# ML estimates for real and hypothetical materials

monoclinic InGeF3 in P21
functional: ML-hybrid DFT (HSE06)
estimated electronic band gap: 3.09 eV

tetragonal Ca4MgO5 in I4/m
functional: ML-hybrid DFT (HSE06)
estimated electronic band gap: 5.61 eV

PrErS3 in P21/m
functional: ML-hybrid DFT (HSE06)
remark: 4f levels left out
estimated electronic band gap: 1.42 eV

monoclinic Cs6Rb2LiZnF11 in C2/c
functional: ML-hybrid DFT (HSE06)
estimated electronic band gap: 6.86 eV

cubic Y3B5O12 in Ia-3d
functional: ML-PBE0
estimated electronic band gap: 7.42 eV

LiCd2InSe4 in Cm
functional: ML-hybrid DFT (HSE06)
estimated electronic band gap: 1.56 eV

orthorhombic RhVS2 in Ibam
functional: ML-hybrid DFT (HSE06)
estimated electronic band gap: 0.00 eV

monoclinic K2Sb4S7 in C2/c
functional: ML-HSE06 with spin-orbit coupling
estimated electronic band gap: 2.12 eV

InSbO3 in R3c
functional: an ML model of an optimally tuned hybrid with spin-orbit coupling
estimated electronic band gap: 4.48 eV

LiAgSc2Se4 in P2/m
functional: ML-hybrid DFT (HSE06)
estimated electronic band gap: 1.55 eV

monoclinic Sr2IrH7 in C2/c
functional: ML-hybrid DFT (HSE06)
estimated electronic band gap: 4.18 eV

triclinic C22H12N6NiS4 in P-1
functional: ML-hybrid DFT (HSE06)
estimated electronic band gap: 1.76 eV

Co2Mn3Cr3O16 in Cm
functional: ML-hybrid DFT (HSE06)
estimated electronic band gap: 1.68 eV

NiLu2O4 in P2/m
functional: ML-hybrid DFT (HSE06)
estimated electronic band gap: 3.98 eV

hexagonal LiMgScTe3 in P6322
functional: ML-GW (G₀W₀@r²SCAN)
estimated electronic band gap: 1.96 eV

Y4GeTe3 in I4/mmm
functional: ML-hybrid DFT (HSE06)
estimated electronic band gap: 0.00 eV

monoclinic C24Y30Cl2N2O6 in Cm
functional: ML-hybrid DFT (HSE06)
estimated electronic band gap: 0.00 eV

KTl2MoF6 in P-1
functional: ML-hybrid DFT (HSE06)
estimated electronic band gap: 2.80 eV

rhombohedral K3TaTeS3 in R3m
functional: ML-hybrid DFT (HSE06)
estimated electronic band gap: 3.00 eV

triclinic Rb3NiSb4H3F14 in P-1
functional: ML-GW (G₀W₀@r²SCAN)
estimated electronic band gap: 6.04 eV

MgBi2S4 in Pnma
functional: ML-hybrid DFT (HSE06)
estimated electronic band gap: 2.15 eV

monoclinic CH7CuN9 in C2/m
functional: ML-hybrid DFT (HSE06)
estimated electronic band gap: 3.34 eV

tetragonal Cd4Ru2O2F11 in I4/mmm
functional: ML-hybrid DFT (HSE06)
estimated electronic band gap: 1.87 eV

orthorhombic YInSe3 in Cmc21
functional: ML-HSE06+D3
estimated electronic band gap: 2.09 eV